Surrogate-model predictions

Within ML-HSE06 hybrid DFT, Mn on C's site next to Sc on Si's site in 4H-SiC (space group P63mc) (remark: shallow levels aren't counted) is found to have a (0/1-) charge transition level above the VBM of 2.11 eV.

An interstitial Fe atom complexed with an interstitial N atom (Fe$_\text{i}$–N$_\text{i}$) in Si was studied in estimated HSE06 hybrid DFT, where its E$_b$ for Fe$_\text{i}^{1+}$ + N$_\text{i}^{0}$ → (Fe$_\text{i}$-N$_\text{i}$)$^{1+}$ (positive if bound) equals 1.27 eV.

Li on Hf's site next to Mg on Hf's site in monoclinic HfO2 (space group P21/c) was studied in ML-predicted HSE06 hybrid DFT, where its E$_b$ for Li$_\text{Hf}^{1-}$ + Mg$_\text{Hf}^{0}$ → (Li$_\text{Hf}$-Mg$_\text{Hf}$)$^{1-}$ (positive if bound) equals 1.2 eV.

C replacing O complexed with F replacing O (C$_\text{O}$–F$_\text{O}$) in theta-Al$_2$O$_3$ (space group C2/m) was studied in estimated HSE06 hybrid DFT, where its E$_b$ for C$_\text{O}^{0}$ + F$_\text{O}^{1+}$ → (C$_\text{O}$-F$_\text{O}$)$^{1+}$ (positive if bound) equals 0.14 eV.